Machine-learning estimates, not calculations

quartz-type GeO2, +1 state of the Fe interstitial; ML-r2SCAN; rate-limiting migration barrier 0.22 eV
Si-I, Ag at a Si site paired with a Sn_Si substitution; ML-HSE06; binding energy (positive if they attract) (Ag_Si(-1) + Sn_Si(0) → Ag_Si–Sn_Si(-1)) 0.31 eV
monoclinic HfO2 (P21/c), Na_Hf-W_Hf complex; estimated HSE06; complex binding energy, Na_Hf(-3) + W_Hf(+2) → Na_Hf–W_Hf(-1) 1.79 eV
cubic BAs (F-43m), C on As's site next to Cl on As's site; estimated HSE06; binding energy of the neutral pair 2.06 eV
In0.5Ga0.5As, with In and Ga in alternate (001) planes (the real alloy is mostly random), substitutional Zr on the In sublattice beside substitutional Sn on the In sublattice; ML-estimated HSE06; binding energy (positive if they attract) (between neutral defects) -0.27 eV
rutile SnO2, Fe_Sn substitutional defect next to the Ag-on-Sn substitution; surrogate HSE06 (remark: shallow levels aren't counted); depth of the -1/-2 level below the CBM 1.12 eV
HfZrO4 (Pc), complex of a tantalum atom occupying a zirconium site and an Y_Hf substitution, an ordered alloy; surrogate HSE06; fixed-charge binding energy (q = -4) -0.25 eV
litharge-type SnO, La replacing a Sn atom next to Re in place of one Sn atom; estimated HSE06; energy lowering upon pairing, La_Sn(-1) + Re_Sn(+1) → La_Sn–Re_Sn(0) 0.64 eV
monoclinic ZrO2, complex of an interstitial C atom and one Si atom in place of a host Zr atom at nearest-neighbour separation; ML-estimated HSE06; binding energy (positive if they attract) (Si_Zr(0) + C_i(0) → Si_Zr–C_i(0)) 1.95 eV
zinc-blende GaP, Cd_Ga substitution paired with F substituting for P; ML-estimated HSE06 (remark: shallow levels aren't counted); thermodynamic charge transition level (+1/0) from the valence band 1.34 eV
TiN (Fm-3m), Ta(N) diffusing via V(N), rock-salt; surrogate r2SCAN; hopping barrier for long-range diffusion 3.95 eV
InGaZnO4 (P2/m), complex of a Re_In substitution and a Fe atom at an interstitial site, an ordered alloy; estimated HSE06; complex binding energy with E_F at mid-gap -0.88 eV
LiTaO3 (R3c), Re migration by the interstitial mechanism, rhombohedral, charge +3; ML-r2SCAN; energy barrier for diffusion (excluding formation) 2.42 eV
4H-SiC, substitutional Te on the C site and one Te atom in place of a host C atom side by side; ML-estimated HSE06 (remark: shallow levels aren't counted); +2/+1 level, VBM-referenced 2.31 eV
BeO (P63mc), Hf migration by the interstitial mechanism, wurtzite, charge +4; ML-predicted r2SCAN; long-range migration barrier 2.69 eV
wurtzite GaN, zirconium replacing a gallium atom next to an extra, interstitial beryllium atom; ML-predicted HSE06 (remark: shallow levels aren't counted); +3/+1 transition level relative to the CBM (downward) 0.39 eV